triclinic Ag1 I3 In2 K1 O12 W1 [#2] was studied in ML-r2SCAN meta-GGA, where its shear modulus equals 23.0 GPa.
Within ML-HSE06 with spin–orbit coupling, Zn0.75Cd0.25S0.75Te0.25/GaP on GaAs(110) (remark: this method failed a lab check) is found to have a conduction band offset Ec(GaP) − Ec(Zn0.75Cd0.25S0.75Te0.25) of 0.22 eV.
Within ML-HSE06 hybrid DFT, BaIrZn2In [P4/mmm] is found to have an estimated bandgap of 0.00 eV.
the junction between β-(AlxIn1−x)2O3 (x = 0.75) and β-AlInxGa1−xO3 (x = 0.25) grown on β-Al1.5In0.5O3(001) was studied in an ML model of a dielectric-dependent hybrid with spin–orbit coupling (remark: this method failed a lab check), where its valence band offset Ev(β-Al1.5In0.5O3) − Ev(β-AlIn0.25Ga0.75O3) equals -0.14 eV.
trigonal HfS2 (0001)/cubic CaS (100) was studied in ML-r²SCAN+rVV10 with HSE06 band edges, where its valence band offset Ev(HfS2) − Ev(CaS) equals -1.09 eV.
CeAg3Cl7 [Pban] was studied in ML-HSE06 hybrid DFT, where its estimated bandgap equals 1.53 eV.
S80Se14Si6 glass was studied in ML-r²SCAN with HSE06's shift (remark: a learned potential made the glass; this method failed a lab check), where its estimated Tauc band gap equals 2.24 eV.
Within ML-r²SCAN+rVV10, amorphous In57Si43 oxide (remark: a learned potential made the glass) is found to have a formation energy per atom of -2.32 eV atom⁻¹.